A fitted model's guesses for real and hypothetical materials (not simulated directly):

## junction between LaAl₀.₂₅In₀.₇₅O₃ and CaHfO₃, (001) orientation, at the in-plane lattice constant of SrZr₀.₂₅Ti₀.₇₅O₃
an ML model of a dielectric-dependent hybrid+SOC results
remark: this method failed a lab check
CBM of CaHfO₃ relative to LaAl₀.₂₅In₀.₇₅O₃: 0.7 eV